| crystal | space group | case | functional | remark | result |
|---|---|---|---|---|---|
| O2ReCo | Fm-3m | - | ML-DFT (r2SCAN) | - | predicted energy band gap 0.0 eV |
| ZnRhHf | Pnma, No. 62 | - | ML-r2SCAN, from the Fermi surface | - | average unscreened plasma frequency 3.9 eV |
| RhMg$_{2}$Ti$_{2}$ | Cmcm, No. 63 | (100) surface | ML-DFT (r2SCAN) | - | surface formation energy 1.3 J/m2 |
| BaSrYWO6 | P-1 | at 300 K | ML-r2SCAN+U | - | k$_{L}$ (no isotope scattering) 2.3 W/mK |
| a-Si$_{0.74}$C$_{0.26}$ (2.116 g/cc) | - | - | ML-r2SCAN+rVV10 | a learned potential made the glass | formation energy E$_{f}$ 0.4 eV per atom |
| Cs2CdBr4 | I4/mmm | - | ML-DFT (r2SCAN) | - | K$_{0}$ 17 GPa |
| amorphous Ge29Si48Te23 | - | - | ML-r2SCAN with HSE06's shift | a learned potential made the glass; this method failed a lab check | predicted Tauc gap 0.7 eV |
| P63/mmc Mg(0001) on P-3m1 Ta2C(01-11) | - | - | ML-r2SCAN+rVV10 | this method failed a lab check | work per unit area to separate the interface into two free surfaces 2.3 J/m2 |
| ScLaCa$_{2}$ | P4mm, No. 99 | - | ML-DFT (r2SCAN) | - | ω$_{p}$ 1.8 eV |
| Sn$_{3}$AlPN$_{4}$ | P1, No. 1 | - | ML-DFT (r2SCAN) | - | formation enthalpy -0.3 eV per atom |
| Sc$_{3}$S$_{2}$ | R$\bar{3}$m, No. 166 | - | ML-r2SCAN+rVV10 | - | modulus of rigidity (G) 50 GPa |
| Ga$_{2}$PuLi$_{2}$SrI$_{10}$ | P$\bar{1}$, No. 2 | - | ML-r2SCAN+rVV10 | - | effective mass of a hole (m*$_{h}$) 2.7 m0 |
| Ca$_{3}$GeO | Imma, No. 74 | lanthanum-for-calcium substitution (LaCa) | ML-r2SCAN with HSE06 band edges | further charges may be stable | trap level E$_{t}$ − E$_{v}$ (0/+1) 0.6 eV |
| ML Sb$_{2}$Te$_{3}$/Ag(100) interface | - | - | ML-r2SCAN+rVV10 | - | unrelaxed work of adhesion 0.9 J/m2 |
| ScF$_{3}$(100)/YbIn(100) interface, coincidence cell 3 | - | - | ML-r2SCAN+rVV10 | this method failed a lab check | work per unit area to separate the interface into two free surfaces 1.5 J/m2 |
| Ba3MgSn2O6 | P-3m1 | (0001) surface | ML-DFT (r2SCAN) | - | surface formation energy 0.5 J/m2 |
| tin(II) chloride phosphate | P$\bar{1}$, No. 2 | - | ML-r2SCAN+rVV10 | - | modulus of rigidity (G) 15 GPa |
| Sr0.5Pb0.5TiO3/NaTa0.5Sb0.5O3 on Sr0.5Pb0.5Zr0.5Sn0.5O3(001) | - | - | an ML model of a dielectric-dependent hybrid + SOC | this method failed a lab check | electron barrier from Sr$_{0.5}$Pb$_{0.5}$TiO$_{3}$ into NaTa$_{0.5}$Sb$_{0.5}$O$_{3}$ 0.5 eV |
| Ba$_{2}$Tl$_{2}$GeSe$_{5}$ | Immm, No. 71 | (001) surface | an ML model of the study of adsorption in HSE06 (starting from r2SCAN's structures) | - | adsorption energy E$_{ads}$ of H at the HSE06 level 0.9 eV |
| Bi$_{2}$Ti$_{2}$LiNaO$_{8}$ | Pmmn, No. 59 | - | ML-DFT (r2SCAN) | - | modulus of rigidity (G) 38 GPa |
| Pt$_{2}$Ru$_{2}$MoZr$_{5}$ | R3m, No. 160 | - | ML-DFT (r2SCAN) | - | predicted energy band gap 0.0 eV |
| AlAs(110)/Si$_{2}$N$_{2}$O(110) interface | - | - | ML-r2SCAN+rVV10 | this method failed a lab check | work per unit area to separate the interface into two free surfaces 1.2 J/m2 |
| MgO$_{2}$H$_{2}$(0001)/BaAgP(10$\bar{1}$0) heterostructure | - | - | ML-r2SCAN+rVV10 with HSE06 band edges | - | hole barrier from MgO$_{2}$H$_{2}$ into BaAgP -3.7 eV |
| CaYUCuAgSe6 | P3 | - | ML-r2SCAN+rVV10 | - | average electron effective mass 8 m0 |